Surrogate-model predictions

ML-HSE06 hybrid DFT predicts that a pair made of a magnesium atom occupying a hafnium lattice site and a tungsten atom occupying a hafnium lattice site (Mg_Hf–W_Hf) in HfO₂ (Pca2₁) has a pairing energy (positive means attraction) for (Mg_Hf–W_Hf)⁶⁻ formed from Mg_Hf²⁻ + W_Hf⁴⁻ of -0.99 eV.